gallium oxide (Ga2O3) (space group C2/m), Ga-site Ni (Ni_Ga)
functional: ML-PBE0
remark: further charges may be stable
transition level above valence band (+1/0): 1.14 eV

SrMoON2 (space group P1), vacant N site (Va_N)
functional: ML-r²SCAN with HSE06 band edges
remark: further charges may be stable
transition level above valence band (+1/0): 1.40 eV

Sr8Y6W5O26 (space group Pbcn), H in an interstitial position (H_i)
functional: ML-DD-RSH-CAM
remark: further charges may be stable
transition level above valence band (+1/0): 1.49 eV

ordered Ge0.25Si0.75O2 (space group P3_221), Ge-site Te (Te_Ge)
functional: ML-HSE06
remark: further charges may be stable
transition level above valence band (+1/0): 2.81 eV

lithium orthoniobate (Li3NbO4) (space group I-43m), O-site N (N_O)
functional: ML-r²SCAN with HSE06 band edges
remark: further charges may be stable
transition level above valence band (+1/0): 1.79 eV

magnesium germanium arsenide (MgGeAs2) (space group I-42d), As-site Se (Se_As)
functional: ML-r²SCAN+rVV10 with HSE06 band edges
remark: further charges may be stable
transition level above valence band (+1/0): 1.06 eV

Ba3Bi2Se6 (space group C2/m), vacant Se site (Va_Se)
functional: ML-HSE06
remark: further charges may be stable
transition level above valence band (+1/0): 1.33 eV

MgGeO3 (space group Pbca), Sb on Ge's site
functional: ML-DD-RSH-CAM
remark: further charges may be stable
transition level above valence band (+1/0): 5.25 eV